Machine-learning estimates, not calculations

Q: What does ML-predicted r²SCAN+rVV10 give for NiAl(110) on MoN(10−10) (δ-MoN structure) (remark: this method has passed no lab check, and failed one on pairs that react)?
A: The interface separation energy is 2.24 J/m².

Task: estimate the ML-predicted r²SCAN+rVV10 result for rhombohedral BiAlO3(11-20) with a tetragonal MnIr(110) overlayer (remark: this method failed a lab check: work of separation).
Answer: work of separation per unit area 2.41 J/m²

Q: What does ML-predicted r²SCAN+rVV10 give for orthorhombic Cs2Se3(110) with a cubic silver(110) overlayer (remark: this method failed a lab check: work of separation)?
A: The work of separation per unit area is 0.59 J/m².

Task: estimate the ML-predicted r²SCAN+rVV10 result for I41/amd TiO2(101) on Fm-3m GeTe(110).
Answer: work of separation per unit area 0.36 J/m²